Estimates, from a fitted model

# ML-estimated lattice constant c [Å]; ML-estimated enthalpy of formation [eV/atom]; ML-estimated Debye temperature [K]; ML-estimated melting point [K]
PrZn2Te4 (space group I4/mmm) is 11.68, -0.9, 190, 1303
hexagonal Cs2IrS3O12 (space group P63) is 11.73, -1.6, 240, 857
hexagonal K3Ca3InP4 (space group P63mc) is 7.92, -0.9, 290, 1337
Al3Co0.7Cu1.3 (space group P-3m1) is 7.00, -0.35, 510, 1286
hexagonal Tm1.9Mn0.1O3 (space group P63cm) is 9.62, -3.9, 400, 2467
hexagonal Zn0.21Cd0.79S (space group P63mc) is 10.08, -0.8, 230, 1604
tetragonal FeRhNbO6 (space group P42/mnm) is 8.53, -1.9, 520, 1588
tetragonal YAl2Rh2C (space group I4/mmm) is 8.40, -0.8, 380, 1818
tetragonal Pb4Cd4Si4C4O28Cl (space group I4/m) is 8.18, -1.8, 310, 1151
hexagonal Y3SiNaO7 (space group P63) is 6.32, -3.6, 520, 2066
rhombohedral Ba9NaSrP7O28 (space group R3c) is 16.31, -3.2, 370, 1762
trigonal MnMg2Bi2 (space group P-3m1) is 7.89, -0.26, 170, 922
rhombohedral InCl3O9 (space group R-3) is 9.60, -0.34, 230, 474
hexagonal Zr6RuSe2 (space group P-62m) is 3.656, -0.9, 310, 2056
tetragonal MnSb0.8S1.2O4 (space group P42/mbc) is 7.58, -1.6, 300, 996
rhombohedral Ge41Si8 (space group R-3) is 10.99, -0.03, 390, 1021
rhombohedral K2Al3HF12 (space group R-3m) is 13.80, -3.5, 440, 886
GdNi2CN2 (space group I4/mmm) is 7.82, -0.52, 400, 1610
rhombohedral Ga1.78Al0.22Se3 (space group R-3m) is 21.19, -0.8, 230, 1201
tetragonal DyTiIn11 (space group I4/mmm) is 7.36, -0.22, 180, 829
LuMgTe (space group P-62m) is 7.44, -1.0, 220, 1761
tetragonal SrMg1.76Ga0.24 (space group P4/nmm) is 10.62, -0.14, 270, 879
BaSr4Co2O4 (space group P4/ncc) is 10.85, -2.0, 250, 1427
Fe0.4Ru0.6 (space group P63/mmc) is 5.82, 0.04, 490, 1947
hexagonal TbCAu (space group P-62m) is 5.16, -0.47, 260, 1816
rhombohedral Ti2CuNiO6 (space group R-3) is 13.79, -2.4, 540, 1741
rhombohedral RbSr2Ni2F9 (space group R-3m) is 17.16, -3.2, 360, 1377
Sr3ZrRu2O9 (space group P63/mmc) is 12.14, -2.6, 420, 1922
Sr3YRhS6 (space group R-3c) is 14.00, -1.9, 300, 1717
tetragonal Ti4MnRh3 (space group P4/mmm) is 8.63, -0.63, 360, 1775
tetragonal Rb2F2Fe2OS2 (space group I4/mmm) is 17.35, -1.8, 250, 1028
SrMgAsF (space group P4/nmm) is 9.59, -2.2, 360, 1595